ML-r²SCAN and HSE06 gives monoclinic BaNiC3 (C2/m, monoclinic) a static ε_r of 13.4.

ML-r²SCAN+rVV10 on a learned potential's paths gives Li migration by the vacancy mechanism in LiAsTe2 (C2/m) (charge: 3, path: the easiest) a migration barrier of 0.46 eV.